# Output of a DFT surrogate for possibly hypothetical materials (not calculations)

Within ML-r2SCAN, monoclinic Pd₈Zn₆Al₂TiY₃ (C2/c, No. 15) is found to have a hyperbolic window width of 0.000 eV.
orthorhombic In₉Co₄Sc₁₁ (Cmmm, No. 65) was studied in ML-r2SCAN, where its lowest Drude plasma frequency equals 1.34 eV.
Within ML-r2SCAN, trigonal NbSi₆C₆HO₂ (P3m1, No. 156) is found to have an energy of cohesion of 6.32 eV atom⁻¹.
tetragonal Zn₅TiLa₄ (P4/mmm, No. 123) was studied in ML-r2SCAN, where its total DOS at the Fermi energy equals 0.79 per eV per atom.
Y6TaV3SiTe13 (P31m) was studied in ML-r2SCAN+rVV10, where its elastic constant C12 equals 28 GPa.
Within ML-r2SCAN, tetragonal Au₄Sb (I4/m, No. 87) is found to have a lowest Drude plasma frequency of 5.48 eV.
Within ML-r2SCAN, orthorhombic PtMn (Pmma, No. 51) is found to have a bulk resistivity times mean free path along the axis where the product is largest of 44.5 ×10⁻¹⁶ Ω m².
Within ML-r2SCAN, orthorhombic Sr₆Cu₃Sb₂RuO₁₈ (Pmna, No. 53) is found to have a hole effective mass along the c axis of 3.1 m0.
trigonal In₂Pd₂CaCo (P-3m1, No. 164) was studied in ML-r2SCAN, where its solar absorptivity of the opaque material equals 36.8 %.
Within ML-r2SCAN, a neutral oxygen-site vacancy in orthorhombic TiZrO₃ (Pbca, No. 61) (μ_O at the O-rich limit) is found to have a total magnetic moment change ΔM of 0.01 μB.
Within ML-r2SCAN, triclinic Fe₃InTi₃O₁₂ (P-1, No. 2) is found to have an energy offset between the first and second valence bands of 0.031 eV.
rhombohedral MnRu₃Sn₂P₆O₂₄ (R3, No. 146) was studied in ML-r2SCAN+U, where its Poisson's ratio (μ) equals 0.295.
orthorhombic PdCsBr₃ (Ibam, No. 72) was studied in ML-r2SCAN+rVV10 shifted to the HSE06 gap, where its ideal solar cell efficiency for a 0.5 μm thick absorber with direct absorption only equals 3.3 %.
Within ML-r2SCAN with spin–orbit coupling, orthorhombic ZrZnCa₂Se₅ (Cmc2₁, No. 36) is found to have a valence-band spin-splitting energy of 0.12 meV.
trigonal SnGa₂Ba₃O₈ (P-3m1, No. 164) was studied in ML-r2SCAN, where its r²SCAN bandgap excluding SOC equals 3.19 eV.
tetragonal HfTi₄P₄ (I4/m, No. 87) was studied in ML-r2SCAN, where its Poisson's ratio (μ) equals 0.269.
trigonal Sb₂CO₃ (P31c, No. 159) was studied in ML-r2SCAN, where its elastic constant C33 equals 44 GPa.
triclinic InCdRbP₂ (P-1, No. 2) was studied in ML-r2SCAN+rVV10 shifted to the HSE06 gap, where its Δn(589 nm) equals 0.41.
Within ML-r2SCAN, LiRh2Ga2 (P4/mbm) is found to have a mean acoustic wave velocity of 3.03 km/s.
triclinic As₁₆H₁₇NO₃Se₂ (P-1, No. 2) was studied in ML-r2SCAN+rVV10 shifted to the HSE06 gap, where its estimated blueshift of the absorption onset from the bandgap equals 0.109 eV.
rhombohedral CsBe₂BO₃F₂ (R32, No. 155) was studied in ML-r2SCAN, where its maximum polar-mode LO frequency ω_LO equals 1399 cm⁻¹.
Within ML-r2SCAN, trigonal Rh₂PtTl₂Ti₂Mg₅ (P3m1, No. 156) is found to have an elastic constant C11 of 158 GPa.
Within ML-r2SCAN+rVV10, rhombohedral CdS₂O₆N₂ (R-3, No. 148) is found to have an energy of cohesion of 4.00 eV atom⁻¹.
P6422 TaSi2(0001) on Cmce LaOS(110) was studied in ML-r2SCAN+rVV10, where its interface dipole Δ equals 1.61 eV.